Approximate values from a learned model for real and hypothetical materials (not first-principles results):

crystal; space group; functional; hole effective mass in the ab plane [m_0]
tetragonal O2SrTeZr; I4mm; ML-DFT (r2SCAN); 0.37